| formula | symmetry | method | remark | result |
|---|---|---|---|---|
| amorphous Ge17La41Se42 | - | ML-r2SCAN with HSE06's shift | a learned potential made the glass; this method failed a lab check | estimated Tauc-plot optical bandgap 2.04 eV |
| BaLa2O4 | P2/m | ML-r2SCAN | - | ε(0) 25.3 |